# Values estimated by a neural network for known or invented materials

ML-hybrid DFT (HSE06) gives triclinic ZnZrTa₂O₈ (211) in P1̄ (from the bulk band edges) a valence band maximum below the vacuum level of 8.62 eV.